crystal & space group & system & functional & remark & result \\
\hline
interface between AgMg(110) and AlF3(01−12) & - & - & ML-r²SCAN+rVV10 & this method failed a lab check & interfacial work of separation 0.69 J/m^2 \\
a-Ta54Ni18B28 (at.%) & - & - & ML-DFT-r2SCAN & a learned potential made the glass & energy of formation from the elements -0.24 eV atom⁻¹ \\
BaB2S4 & R-3, #148 & (3-2-12) facet, from the bulk band edges & ML-DFT-HSE06 & - & VBM depth below vacuum 7.00 eV \\
Ti7Al8Fe16Co & Pm, #6 & - & ML-DFT-r2SCAN & without LO-TO splitting & highest-frequency Γ mode without LO–TO splitting 388 cm^-1 \\
In3WN5 & P2_1, #4 & (101) facet, from the bulk band edges & ML-DFT-HSE06 & - & VBM depth below vacuum 5.86 eV \\
Fm-3m Au(100) on P21/c NdPO4(010) & - & - & ML-r²SCAN+rVV10 with HSE06 band edges & this method failed a lab check; 4f levels left out & φBn 4.10 eV \\
Si0.34375Ge0.65625/Hg0.125Cd0.875Te on InAs(110) & - & - & ML-HSE06 + spin-orbit coupling & this method failed a lab check & ΔEc (Hg0.125Cd0.875Te relative to Si0.34375Ge0.65625) 0.86 eV \\
Zn2HgSnTe3S & Cm, #8 & Zn/Hg site exchange, charge: 0 & ML-r²SCAN+rVV10 & - & energy cost of swapping two nearby atoms -0.07 eV \\
Ba2La2CoMo2O12 & R-3m, #166 & - & ML-r²SCAN+U & - & mh* 4.7 m₀ \\
La5Pb2Sb & Pbam, #55 & (201) facet & ML-r²SCAN+rVV10 & - & vacuum work function 3.17 eV \\
ScFeWO6 & P312, #149 & - & ML-r²SCAN+U & without LO-TO splitting & highest-frequency Γ mode without LO–TO splitting 810 cm^-1 \\
YGaO3 & Pca2_1, #29 & - & ML-r²SCAN+U+rVV10 & - & predicted bandgap energy 4.07 eV \\